# Learned estimates of DFT results for materials that may not exist

CsHSeO$_{4}$ [P2$_{1}$/c] was studied in ML-HSE06, where its birefringence equals 0.03.

Within ML-HSE06, Pd on Ga's site in GaN [F-43m] (remark: further charges may be stable) is found to have a transition level below conduction band (0/-1) of 1.0 eV.

Within ML-r2SCAN, MgAg$_{2}$Si$_{5}$ (magnesium silver silicide) [Pbam] is found to have a daylight through a 10 nm film of 18 %.

LuInY2 [R-3m] was studied in ML-r2SCAN, where its cohesive energy equals 4.1 eV/atom.

Sr4N2IBr [R-3m] was studied in ML-r²SCAN+rVV10, where its cohesive energy with spin-orbit coupling equals 3.9 eV/atom.

Within ML-r2SCAN, BaBeRuO$_{4}$ (barium beryllium ruthenium oxide) [I4mm] is found to have an interband ε2 (2 eV) of 1.3.

Within ML-r²SCAN+rVV10 shifted to the HSE06 gap, B$_{16}$H$_{14}$N$_{4}$OS [P-1] is found to have an efficiency of an ideal solar cell 0.5 μm thick by direct absorption of 0 %.

LaPt$_{5}$Ge$_{2}$ (lanthanum platinum germanide) [R-3m] was studied in ML-r2SCAN, where its Young's modulus equals 139 GPa.

Cs$_{2}$NiH$_{6}$ (cesium nickel hydride) [Fm-3m] was studied in ML-r2SCAN, where its mean longitudinal polar phonon equals 25 meV.

SrCuSn intermetallic [I4$_{1}$md] was studied in ML-r2SCAN, where its reflectance (450 nm) equals 38 %.

CaBiCoO$_{4}$ (calcium bismuth cobalt oxide) [Cmcm] was studied in ML-r2SCAN, where its gap slope with pressure equals -20 meV/GPa.

CoNiGe2 [P4/mmm] was studied in ML-r2SCAN, where its unscreened plasma energy of free electrons equals 5.3 eV.

Within ML-r2SCAN, SrLa$_{2}$Be$_{26}$Ir$_{13}$ intermetallic [P1] is found to have an interband ε2 (5 eV) of 8.0.

SrMgB2O5 [P21/c] (at 300 K) was studied in ML-r2SCAN, where its four phonon percent of heat carrying phonons scattering equals 13.

Within ML-r2SCAN, La2ZrN2 [Immm] is found to have a Young's modulus of 139 GPa.

Within ML-r2SCAN, Fe$_{2}$HgB$_{2}$W [R-3m] is found to have a spin polarisation of current of 17 %.